Task: estimate the ML-r2SCAN+rVV10 result for amorphous B0.55Si0.27Mg0.18O0.976N0.379 (remark: a learned potential made the glass).
Answer: formation energy -2.19 eV per atom

Q: What does ML-r2SCAN with HSE06's shift give for amorphous Mg0.35Hf0.29Y0.27La0.09O0.829N0.427 (remark: a learned potential made the glass; this method failed a lab check)?
A: The estimated E_Tauc is 3.54 eV.

Task: estimate the ML-r2SCAN+U result for a neutral O vacancy defect (VO) in AgCoO2 [R-3m, no. 166] (in the oxygen-rich limit).
Answer: energy of formation 3.63 eV

Q: What does ML-DFT (r2SCAN) give for Sc4S4Se (001) [I4/m, no. 87]?
A: The surface energy γ is 0.55 J/m².